Estimated by a model fitted to DFT

ML-estimated HSE06 hybrid DFT predicts that substitutional palladium complexed with substitutional silver (PdSi–AgSi) in elemental silicon has an association energy for neutral defects (energy released on pairing) of 1.58 eV.